Machine-learning estimates, not calculations

cubic ZrIr3(100)/tetragonal NbPd3(001)
functional: ML-r²SCAN+rVV10
work of separation: 7.45 J/m²